Learned estimates of DFT results for materials that may not exist (not simulated directly):

Q: What does ML-DFT-r2SCAN give for DyPtGe (space group Pnma)?
A: The solar-weighted absorptance of an optically thick sample is 49.9 %.